ML-r²SCAN gives a (120)-oriented ZnRh2SnO6 surface (P2/c, monoclinic) (from the bulk band edges) an ionization energy of 5.59 eV.